Estimates, from a fitted model

ML-estimated fundamental band gap [eV]
Na₀.₃Yb₁.₈Al₀.₂O₂.₉₂: 4.2
Sb₀.₆Bi₀.₄I₃ (R3̄, #148): 1.8
Cu3MoO6: 2.2
InNaSe₄Zr: 1.7
GaZn₂CsO₄: 3.9
Te₃AsCd: 1.0
CsSr₂P₃O₁₀: 6.9
Ga₁.₆Sb₀.₄Se₀.₁₅: 0.79
NiO₀.₉₇F₀.₀₃: 3.9
Rb₆P₅I₃O₂₃: 4.2
ZnBa₂SO₆: 5.5
Zn₀.₁Cd₂.₉Sb₂: 0.39
Sr₁.₀₄Ba₀.₉₆Nb₂O₇: 3.6
KEr2S7O: 2.5
Pb₀.₁₂Ba₂.₈₈Lu₂O₅H₂: 3.0
BiYBa₂S₅ (Cmc2₁, #36): 2.0